Output of a DFT surrogate for materials that may not exist.

* largely disordered BaLa deposited on HfO₂: ML-DFT (r2SCAN) (remark: a learned potential made the glass) work of separation with slabs frozen at the interface geometry 3.0 J/m²
* Fm-3m CoSi2(110) on Fm-3m Rb2SnCl6(100): ML-r2SCAN+rVV10 with HSE06 band edges (remark: this method failed a lab check) n-type barrier height 1.1 eV
* amorphous SiO₂/HfO₂ interface modified by a layer of radium oxide: ML-DFT (r2SCAN) (remark: a learned potential made the glass; this method failed a lab check; the HfO2 is largely crystalline) gate threshold voltage shift -1.12 V
* MgGeAsP [Cc], Al on Mg's site, in the growth that favours it most: ML-r2SCAN with HSE06 band edges (remark: further charges may be stable) midgap formation energy 0.6 eV
* amorphous Zr₁₇.₁Al₁₁.₃Hf₄Y₄O₆₀.₄N₃.₂: ML-r2SCAN+rVV10 (remark: a learned potential made the glass) energy of formation ΔEf -3.5 eV per atom
* cubic Mn₆Ni₁₆Se₇(110) [Fm3̄m, no. 225]: ML-DFT (r2SCAN) surface energy γ 1.0 J/m²
* amorphous Ga24Te76: ML-r2SCAN with HSE06's shift (remark: a learned potential made the glass; this method failed a lab check) predicted Tauc band gap 0.7 eV
* rhombohedral Ca₈YThZn₁₀ [R3̄, no. 148], neutral vacant zinc site, Zn-rich growth conditions: ML-DFT (r2SCAN) E_form 0.7 eV
* V2RuSi6 [C222]: ML-DFT (r2SCAN) bulk elastic modulus 204 GPa
* triclinic C₄H₃₂N₂O₂₀P₄Zn [P1̄, no. 2]: ML-r2SCAN+rVV10 ΔHf -1.1 eV per atom
* monoclinic Ca₃Y₂Sc₃In₃SiS₁₃ [Cm, no. 8], boron incorporated on the silicon sublattice: ML-r2SCAN+rVV10 with HSE06 band edges (remark: further charges may be stable) (0/−1) acceptor level above the valence band 0.2 eV
* a-Nb₀.₈Ta₀.₁₆W₀.₀₄Ox: ML-r2SCAN with HSE06's shift (remark: a learned potential made the glass; this method failed a lab check) predicted Tauc band gap 4.1 eV
* orthorhombic Nb₂PtSi₃ [Pmmn, no. 59], neutral vacant silicon site, Si-rich growth conditions: ML-DFT (r2SCAN) E_form 1.4 eV
* tetragonal Ca₂Ta₃ZnInO₁₁ [P4̄m2, no. 115]: ML-GW (G₀W₀@r2SCAN) predicted VBM–CBM gap 3.0 eV
* Sr2TiO4 [P21/c]: ML-DFT (r2SCAN) G 41 GPa
* orthorhombic BaIr₂O₄ [Pnma, no. 62]: ML-DFT (r2SCAN) bulk elastic modulus 181 GPa
* Si₁₋ₓGeₓ (x = 0.9375)/Ge interface, strained to Si₀.₄₆₈₇₅Ge₀.₅₃₁₂₅ (001): ML-HSE06 + spin-orbit coupling (remark: this method failed a lab check) conduction band discontinuity ΔEc (positive if higher in the second layer) 0.0 eV
* Al3Sc(111) on KCl(110) (rock salt structure): ML-r2SCAN+rVV10 (remark: this method failed a lab check) work of interfacial separation per unit area 0.4 J/m²
* rhombohedral LuScPtP₃C₃Bi [R3, no. 146]: ML-DFT (r2SCAN) bulk elastic modulus 104 GPa
* trigonal Hf₃TiC₂Sb₂ [P3m1, no. 156]: ML-DFT (r2SCAN) predicted VBM–CBM gap 0.0 eV
* monoclinic Li₅SbSe₄ [C2/m, no. 12]: ML-hybrid DFT (HSE06) predicted VBM–CBM gap 1.8 eV
* orthorhombic InAsTe [Pnma, no. 62], aluminum incorporated on the arsenic sublattice: ML-r2SCAN with HSE06 band edges (remark: further charges may be stable) (0/−1) acceptor level above the valence band 0.7 eV
* Si0.4375Ge0.5625/Si0.1875Ge0.8125 on Ge(001): ML-HSE06 + spin-orbit coupling (remark: this method failed a lab check) conduction band discontinuity ΔEc (positive if higher in the second layer) 0.3 eV
* 1L-α-In₂Se₃ (octahedral In down) on a RhTe₂ electrode: ML-r2SCAN+rVV10 unrelaxed interfacial cleavage energy 0.3 J/m²